Estimates, from a fitted model

For each compound: ML-estimated band gap [electron-volts]; ML-estimated energy of formation [eV/atom]; ML-estimated volume modulus [GPa]; ML-estimated linear thermal expansion coefficient [10⁻⁶/K]
CsTbGeO4: 5.18 -2.8 70 10.7
Cs3Bi0.57Sb1.43Cl9: 2.81 -1.6 14.3 33.9
Dy2MnTe5Cl2O13: 3.10 -1.9 47.4 12.8
chromium selenide CrSe3: 0.51 -0.49 39.7 14.4
Ba1.81Ca0.19C2O6: 6.22 -2.5 52 22.4
Ta4Ge(PSe3)4: 0.81 -0.63 41.3 12.5
La2Sb4Mo2O15: 2.86 -2.2 63 10.7
Li3Ta3(BO6)2: 4.57 -2.9 143 7.1
PrRbAs4O12: 4.41 -2.0 58 10.9
In2S2.7Se0.3: 2.03 -0.73 56 12.1
barium silver selenide BaAg2Se2: 1.63 -1.0 46.9 16.8
C0.75Sn0.25O2: 5.17 -1.5 24.5 17.5
Si0.95Ge0.05O2: 8.18 -3.1 43.5 11.8
sodium rubidium lithium nitride Na1.8Rb0.2LiN: 1.40 -0.15 31.5 28.7
Bi0.6In0.4P3Pb3O12: 3.78 -2.1 60 13.1
Ag3AsSe2.4O0.6: 1.70 -0.24 30.0 18.8
HfS1.51Se0.49 [P-3m1, no. 164]: 1.71 -1.7 38.1 12.0
Ge3La2Te6 [R-3m, no. 166]: 0.50 -0.9 43.4 16.2
Dy3Al0.5GeSe0.03S6.97: 2.51 -1.8 72 10.7
BeSnP2: 1.63 -0.28 80 5.5
strontium platinum oxide SrPtO3: 1.76 -1.8 152 9.6
sodium nickel oxide Na13NiO6: 2.00 -1.3 44.7 27.1
Na2Cd3Ge2S8: 2.87 -0.8 32.7 11.4
palladium trichloride (PdCl3): 1.57 -0.55 20.5 26.7
lithium cobalt manganese oxide LiCo0.41Mn1.59O4: 1.39 -2.0 123 12.5
RbCdSeO3F: 4.56 -1.7 39.8 21.3
Hg0.95Bi0.05O: 2.24 -0.52 59 16.9
barium thulium iron oxide Ba3TmFe3O9: 2.04 -2.7 124 10.4
NaCaH2C3O7: 4.54 -1.7 39.3 20.8
Gd2ZnO4: 4.64 -3.2 124 9.1
Zn2Ge0.5Sn0.5S4: 2.79 -0.79 44.8 9.0
Cu2GeSe2.59S0.41 [Imm2, no. 44]: 0.99 -0.30 67 9.9